Estimates, from a fitted model

Columns: ML-estimated phononic thermal conductivity [W/(m K)]; ML-estimated mean atomic volume [Å³/atom]; ML-estimated melting point [K]; ML-estimated thermal conductivity [W m⁻¹ K⁻¹]
Ti0.2Si0.8SeS | 2.1 25.6 880 2.1
iron cobalt antimonide (Fe₀.₈₆CoSb) | 5.6 15.73 1300 17
Yb9Ag4Bi9 (Pbam) | 1.3 28.7 1200 1.0
NdMgCd2Sb3 | 1.3 28.8 1100 1.5
niobium cobalt silicide (NbCoSi) (F4̄3m, cubic) | 22 13.49 2100 12
neodymium platinum nitride (NdPtN₂) | 14 13.98 1800 11
La-Mn-Pt compound LaMn₂Pt₂ | 3.6 19.21 1700 13
GeAsTe₃ | 0.78 29.3 700 0.8
Nd-Cu-Pd compound NdCuPd | 2.3 19.53 1200 21
erbium nickel arsenide (ErNiAs) | 4.5 17.66 1800 5.4
CdBiSeO | 1.0 20.8 1100 1.0
niobium iron cobalt antimonide (Nb₀.₈₅Fe₀.₃Co₀.₇Sb) | 4.0 17.45 1600 6.0
titanium copper ruthenium antimonide (Ti₀.₈₂₃₆Cu₀.₀₄₃₃Ru₁.₄₆₃Sb) | 3.9 16.50 1700 5.2
copper arsenide (CuAs₂) | 2.3 18.39 860 13
praseodymium barium cobalt antimonide (Pr₀.₇Ba₀.₃Co₁.₇₈Sb₂) | 2.4 21.2 1500 7.0
chromium iron arsenide (Cr₀.₅₄Fe₀.₄₆As₂) (Pnnm, orthorhombic) | 7.0 15.90 1200 4.1